CsVO(P<sub>2</sub>O<sub>7</sub>) in P2<sub>1</sub>/c, #14 by ML-DFT-r2SCAN => splitting between the lowest and second-lowest conduction bands 0.00 eV
YZn(100)/SmSF(001) interface by ML-r2SCAN+rVV10 => minimum distance across the interface d<sub>min</sub> 2.72 Å